antifluorite Ir₂P (100)/monoclinic ScAl₃N₄ (010) [wurtzite (11-20)]; ML-r²SCAN+rVV10 with HSE06 band edges (remark: this method failed a lab check); Ec − EF at the interface 2.65 eV
fcc Rh (111)/cubic Bi₄Si₃O₁₂ (100); ML-r²SCAN+rVV10 with HSE06 band edges (remark: this method failed a lab check); Ec − EF at the interface 2.52 eV
cubic Ir (110)/wurtz-stannite Cu₂HgSiSe₄ (110); ML-r²SCAN+rVV10 with HSE06 band edges (remark: this method failed a lab check); Ec − EF at the interface 0.22 eV
β′-NbRu (101)/cubic SrZrO₃ (100); ML-r²SCAN+rVV10 with HSE06 band edges (remark: this method failed a lab check); Ec − EF at the interface 1.19 eV
rhombohedral Ti₅Al₂C₃ (0001)/orthorhombic InS (101); ML-r²SCAN+rVV10 with HSE06 band edges (remark: this method failed a lab check); Ec − EF at the interface 0.56 eV
orthorhombic Ag₃Sn (100)/CaFe2O4-type SrY₂O₄ (001); ML-r²SCAN+rVV10 with HSE06 band edges (remark: this method failed a lab check); Ec − EF at the interface 2.17 eV
fluorite-type NiSi₂ (111)/monoclinic Mg₃P₂O₈ (011); ML-r²SCAN+rVV10 with HSE06 band edges (remark: this method failed a lab check); Ec − EF at the interface 2.67 eV
Im-3m Na(100) on P4/nmm NdSF(001); ML-r²SCAN+rVV10 with HSE06 band edges (remark: this method failed a lab check; 4f levels left out); Ec − EF at the interface -0.44 eV
WC-type MoP (101̄0)/tetragonal BaZrN₂ (001); ML-r²SCAN+rVV10 with HSE06 band edges (remark: this method failed a lab check); Ec − EF at the interface 1.57 eV
Fm-3m YH2(110) on R-3m CsICl2(01-12); ML-r²SCAN+rVV10 with HSE06 band edges (remark: this method failed a lab check); Ec − EF at the interface 1.23 eV
Pm-3m NbIr3(110) on P42/mnm PbS2(110); ML-r²SCAN+rVV10 with HSE06 band edges (remark: this method failed a lab check); Ec − EF at the interface 0.07 eV
L12 ScRh₃ (110)/cubic InP (110); ML-r²SCAN+rVV10 with HSE06 band edges (remark: this method failed a lab check); Ec − EF at the interface 0.46 eV
orthorhombic PdGe (011)/rhombohedral RbNdSe₂ (0001); ML-r²SCAN+rVV10 with HSE06 band edges (remark: this method failed a lab check; 4f levels left out); Ec − EF at the interface 2.46 eV
bcc Ta (100)/orthorhombic Si₂N₂O (100), coincidence cell 2; ML-r²SCAN+rVV10 with HSE06 band edges (remark: this method failed a lab check); Ec − EF at the interface 3.40 eV
tetragonal TaAs (001)/rhombohedral CdCN₂ (011̄2); ML-r²SCAN+rVV10 with HSE06 band edges (remark: this method failed a lab check); Ec − EF at the interface 1.59 eV
I4/mmm MoSi2(001) on F-43m InAs(100); ML-r²SCAN+rVV10 with HSE06 band edges (remark: this method failed a lab check); Ec − EF at the interface -0.17 eV
tetragonal Mn₂Au (001)/rhombohedral SrCN₂ (011̄2); ML-r²SCAN+rVV10 with HSE06 band edges (remark: this method failed a lab check); Ec − EF at the interface 1.46 eV
trigonal SiTe₂ (011̄1)/rock-salt MgO (100); ML-r²SCAN+rVV10 with HSE06 band edges (remark: this method failed a lab check); Ec − EF at the interface 5.04 eV
L21 Co₂FeAl (111)/tetragonal PrOCl (001); ML-r²SCAN+rVV10 with HSE06 band edges (remark: this method failed a lab check; 4f levels left out); Ec − EF at the interface 1.70 eV
monoclinic NbTe₂ (101̄)/hexagonal perovskite Ba₅Nb₄O₁₅ (0001); ML-r²SCAN+rVV10 with HSE06 band edges (remark: this method failed a lab check); Ec − EF at the interface 2.44 eV
monoclinic TaSb₂ (001)/TiO₂ (100) (P4₂/mnm); ML-r²SCAN+rVV10 with HSE06 band edges (remark: this method failed a lab check); Ec − EF at the interface 0.43 eV
hexagonal Hf (101̄1)/tetragonal InGaAs₂ (100) [zincblende (110)]; ML-r²SCAN+rVV10 with HSE06 band edges (remark: this method failed a lab check); Ec − EF at the interface -0.08 eV
rhombohedral B₁₃C₂ (011̄2)/rhombohedral Bi₂Te₃ (0001); ML-r²SCAN+rVV10 with HSE06 band edges (remark: this method failed a lab check); Ec − EF at the interface -0.56 eV
hexagonal Pd₂Si (101̄0)/orthorhombic MgB₇ (001); ML-r²SCAN+rVV10 with HSE06 band edges (remark: this method failed a lab check); Ec − EF at the interface 1.02 eV
fcc Al (100)/grossite CaAl₄O₇ (111̄); ML-r²SCAN+rVV10 with HSE06 band edges (remark: this method failed a lab check); Ec − EF at the interface 1.71 eV
cubic YSe (100)/cubic InP (100); ML-r²SCAN+rVV10 with HSE06 band edges (remark: this method failed a lab check); Ec − EF at the interface 0.08 eV
monoclinic NbAs₂ (001)/cubic KMgF₃ (100); ML-r²SCAN+rVV10 with HSE06 band edges (remark: this method failed a lab check); Ec − EF at the interface 3.13 eV
Im-3m Mo(111) on P-3c1 Mg4Ta2O9(0001); ML-r²SCAN+rVV10 with HSE06 band edges (remark: this method failed a lab check); Ec − EF at the interface 1.45 eV
rock-salt TbTe (100)/rhombohedral Bi₂Te₃ (0001); ML-r²SCAN+rVV10 with HSE06 band edges (remark: this method failed a lab check; 4f levels left out); Ec − EF at the interface -0.95 eV
cubic HfW₂ (100)/monoclinic Cu₂SiS₃ (010); ML-r²SCAN+rVV10 with HSE06 band edges (remark: this method failed a lab check); Ec − EF at the interface 1.29 eV
orthorhombic Cu₂GeTe₃ (010)/orthorhombic LaAsTe (001); ML-r²SCAN+rVV10 with HSE06 band edges (remark: this method failed a lab check); Ec − EF at the interface 0.26 eV
Fm-3m HoTe(100) on Pca21 ZrO2(210); ML-r²SCAN+rVV10 with HSE06 band edges (remark: this method failed a lab check; 4f levels left out); Ec − EF at the interface 0.74 eV